Estimated by a model fitted to DFT

crystal, theory, remark, work per unit area to separate the interface into two free surfaces [J/m²]
Pm-3m TlCl(110) on R-3m Bi2Te2S(0001), ML-r2SCAN+rVV10, -, 0.3
I4/mmm In(101) on R-3m BaGeF6(11-20), ML-r2SCAN+rVV10, this method failed a lab check: work of separation, 0.3